Compound & Symmetry & Method & Remark & Result \\
\hline
Ti2NbZn5 & I4/mmm & ML-r2SCAN & - & permittivity at 633 nm (ε1) 2 \\
cesium potassium tin bromide CsK$_{2}$Sn$_{2}$Br$_{7}$ & I$\bar{4}$m2, No. 119 & ML-r2SCAN+rVV10 shifted to the HSE06 gap & - & onset of direct absorption at 1 per μm 1.6 eV \\
Ca-Cr-Mg compound Ca$_{2}$CrMg$_{7}$ & P4mm, No. 99 & ML-r2SCAN & - & resistivity times mean free path along best axis 14 ×10⁻¹⁶ Ω m² \\
Fm-3m Au(110) on P63/mmc Sc2O2S(0001) & - & ML-r2SCAN+rVV10 & - & shortest distance across 2.4 Å \\
Hf4Ta8MnGe2Ir9 & I4/mmm & ML-r2SCAN & - & interband ε2 (1 eV) 31 \\
Pd(111)–Al-terminated Ti$_{2}$AlN(0001) interface & - & ML-r2SCAN+rVV10 & this method failed a lab check & contact angle 0 degrees \\
Sr$_{3}$AlGeH$_{5}$ & P3m1, No. 156 & ML-r2SCAN+rVV10 & - & cohesive energy 3.1 eV/atom \\
V-Mg-Au compound V$_{3}$Mg$_{3}$Au$_{2}$ & Cmmm, No. 65 & ML-r2SCAN & - & volume 17 Å³ per atom \\
BaZr(AsO4)2 & C2/c & ML-r2SCAN & - & isochoric specific heat at 298 K 0.44 J/(g K) \\
Ni2Be[B(OH)4]2(OH)4 & P-1 & ML-HSE06 & - & refractive index 1.61 \\
sodium titanium selenide Na$_{2}$TiSe$_{3}$ & C2/m, No. 12 & ML-r2SCAN & - & birefringence 0.78 \\
iridium zinc hydride Ir$_{2}$ZnH & P6$_{3}$/mmc, No. 194 & ML-r2SCAN & - & reflectance (550 nm) 58 % \\
Sr3MgTa2O9 & P-3m1 & ML-r2SCAN & - & mean longitudinal polar phonon 66 meV \\
yttrium silicide Y$_{2}$Si & Pmma, No. 51 & ML-r2SCAN & - & daylight through a 10 nm film 26 % \\
IrZnBa2O6 & Fm-3m, no. 225 & ML-r2SCAN & - & net magnetic moment 0.00 μB per atom \\
SrPd$_{5}$(0001)/ZrSe$_{3}$(001) interface & - & ML-r2SCAN+rVV10 with HSE06 band edges & this method failed a lab check & hole barrier 0.8 eV \\